amorphous Zr14S86
functional: ML-r²SCAN+rVV10
remark: a learned potential made the glass
density: 2.64 g/cm³

ZnTe–Al0.125In0.875As heterointerface, coherently strained to (001)-oriented In0.875Al0.125As
functional: ML-HSE06+SOC
remark: this method failed a lab check
valence-band edge of ZnTe above that of In0.875Al0.125As: 0.01 eV

Ca5As4P4 (Pbam)
functional: ML-HSE
predicted energy band gap: 1.32 eV

Al6AuNiY2 (#99)
functional: ML-r²SCAN
intraband plasma frequency: 4.66 eV

(212) Zr2Sr3S2O4 surface (#2), from the bulk band edges
functional: ML-r²SCAN
VBM depth below vacuum: 2.63 eV

(001) Pd7S4 surface (#18)
functional: ML-RPBE
O adsorption energy (RPBE): 1.52 eV

(001) Si3N2 surface (#71)
functional: an ML model of the study of adsorption in HSE06 (starting from r²SCAN's structures)
HSE06 adsorption energy of N: -0.15 eV

Ca2NiAs2 (C2/m)
functional: ML-r²SCAN
formation energy from the elements: -1.02 eV atom⁻¹

SnO (R3m), interstitial O, in the growth that favours it most
functional: ML-r²SCAN+rVV10 with HSE06 band edges
remark: further charges may be stable
formation energy with the Fermi level at midgap: 1.00 eV

MnCeRbTe3 (#63)
functional: ML-r²SCAN+rVV10
m_h*: 13.6 m0

InLa6Te5 (#12)
functional: ML-r²SCAN
bulk modulus K: 54 GPa

Ca2Te2P2S2O17 (#9)
functional: ML-r²SCAN
ε_s: 11.3

Mg2Ti3Se11 (P41)
functional: ML-r²SCAN and r²SCAN+rVV10
ε_s: 18.2

YSi(001) [Cmcm] on CaO(100) [Fm-3m], coincidence cell 2
functional: ML-r²SCAN+rVV10 with HSE06 band edges
remark: this method failed a lab check
barrier height Φ_Bn: 1.61 eV

Co7La2Ca4Sr8 (#13)
functional: ML-r²SCAN
intraband plasma frequency: 1.28 eV

SrTiO3(100) [Pm-3m]/Ta3N5(110) [Cmcm] heterostructure
functional: ML-r²SCAN+rVV10 with HSE06 band edges
valence-band edge of SrTiO3 above that of Ta3N5: -1.55 eV

In0.5Al0.375Ga0.125As–In0.4375Al0.3125Ga0.25As heterointerface, coherently strained to (001)-oriented InP
functional: ML-HSE06+SOC
remark: this method failed a lab check
valence-band edge of In0.5Al0.375Ga0.125As above that of In0.4375Al0.3125Ga0.25As: -0.05 eV

(100) ordered Hg0.5Zn0.5 surface (#123)
functional: ML-r²SCAN+rVV10
workfunction: 4.27 eV

CaSnO3–CaGe0.5Sn0.5O3 heterointerface, coherently strained to (001)-oriented LSAT
functional: an ML model of a dielectric-dependent hybrid+SOC
remark: this method failed a lab check
conduction-band edge of CaSn0.5Ge0.5O3 above that of CaSnO3: -0.36 eV

GdHBrCl (#164)
functional: ML-r²SCAN+rVV10
formation energy from the elements: -1.91 eV atom⁻¹

(10-10) SrBAsO5 surface (#144)
functional: ML-r²SCAN
VBM depth below vacuum: 7.30 eV

(111) CuNiHf surface (#63)
functional: ML-r²SCAN
workfunction: 4.02 eV

BaSr3Li4Y4S12 (R3m), interstitial Sr
functional: ML-r²SCAN with HSE06 band edges
remark: further charges may be stable
(+/0) level relative to the valence band maximum: 2.87 eV

AgHoGd2Sr2S7 (#11)
functional: ML-r²SCAN
remark: without LO-TO splitting
highest Γ-point phonon frequency: 318 cm^-1